# Surrogate-model predictions for possibly hypothetical materials

Calculations on the AlSb(001)–TaCr<sub>2</sub> interface with ML-r2SCAN with HSE06 band edges (remark: this method failed a lab check) yield a Schottky barrier Φ<sub>n</sub> of 1.0 eV.
With ML-r2SCAN+rVV10, we obtain for amorphous Nb55Al30W15 oxide (remark: a learned potential made the glass) a ΔE<sub>form</sub> of -2.8 eV per atom.